# Neural-network predictions for known or invented materials

According to ML-r²SCAN+rVV10, melt-quenched amorphous Ge35Te2Se57S6 (remark: a learned potential made the glass) has a mean bond length of 2.380 Å.

According to ML-HSE06, an oxygen-site vacancy (VO) in BaC6ON8 (Imm2, #44) (remark: further charges may be stable) has a transition level below conduction band (0/-1) of 0.78 eV.